Learned estimates of DFT results for materials that may not exist (not calculations).

Compound & Space group & Case & Method & Remark & Result \\
\hline
tetragonal BeZn$_{2}$Si$_{3}$N$_{6}$ & #122 & - & ML-r²SCAN & - & electronic contribution to the dielectric constant from r2SCAN 4.60 \\
orthorhombic Al$_{2}$Se$_{3}$ & #44 & Al$_{i}$ & ML-r2SCAN+rVV10 with HSE06 band edges & further charges may be stable & (+1/0) thermodynamic transition level above the valence band edge 2.10 eV \\
Er2Zn17CoPd5 & Pm & - & ML-r2SCAN, quasi-harmonic to first order & - & average linear CTE at room temperature (r2SCAN) 16.2 ×10⁻⁶ K⁻¹ \\
rhombohedral AmSb$_{5}$O$_{12}$ & #166 & - & ML-r²SCAN & - & predicted energy band gap 0.54 eV \\
cubic YMgAgAl & #216 & - & ML-r²SCAN & - & ρ(300 K) 12.9 μΩ-cm \\
hexagonal Ag & #194 & dilute limit of Ir doping & ML-r²SCAN & - & enthalpy of solution from the pure element 1.54 eV \\
GaAs0.125P0.625Sb0.25/Hg0.1875Mg0.8125S on GaAs(110) & - & - & ML-HSE06 with spin–orbit coupling & this method failed a lab check & conduction band offset ΔE$_{c}$ (positive if lower in GaAs$_{0.125}$P$_{0.625}$Sb$_{0.25}$) -0.39 eV \\
AgGaTe$_{2}$(101) [I-42d] on MnAs(10-11) [P6$_{3}$/mmc] & - & - & ML-r2SCAN+rVV10 & this method failed a lab check & interface separation energy 1.12 J m⁻² \\
cubic Er$_{4}$Rh$_{7}$Sb$_{6}$ & #229 & - & ML-r2SCAN, quasi-harmonic to first order & - & average linear CTE at room temperature (r2SCAN) 11.8 ×10⁻⁶ K⁻¹ \\
monoclinic InTa(NbO$_{4}$)$_{2}$ & #12 & migration of the In interstitial, ion charge: 2, path: the easiest & ML-r2SCAN on a learned potential's paths & - & migration energy barrier 0.73 eV \\
tetragonal BeZnGe$_{2}$Sb$_{4}$ & #82 & - & ML-r²SCAN & - & average LTC at room temperature excluding isotope scattering, from r2SCAN Boltzmann transport calculations 25.0 W/m·K \\
orthorhombic Li$_{2}$TaNbO$_{4}$ & #38 & - & ML-r2SCAN+rVV10 & - & shear modulus μ 121 GPa \\